Estimates from a network trained on simulations (not first-principles results)

Task: estimate the ML-r2SCAN + SOC result for Ba2Ca2P2Se [I4/mmm, tetragonal].
Answer: spin-splitting coefficient α for conduction electrons 0.0000 eV Å

Q: What does ML-r2SCAN + SOC give for Ag3SeF7 [Cmc2_1, orthorhombic]?
A: The spin-splitting coefficient α for conduction electrons is 0.0940 eV Å.

Q: What does ML-r2SCAN + SOC give for AgTeO2(NO3) [Pbcn, orthorhombic]?
A: The spin-splitting coefficient α for conduction electrons is 0.0000 eV Å.

Task: estimate the ML-r2SCAN + SOC result for Bi6MoS12 [Ccc2, orthorhombic].
Answer: spin-splitting coefficient α for conduction electrons 0.5062 eV Å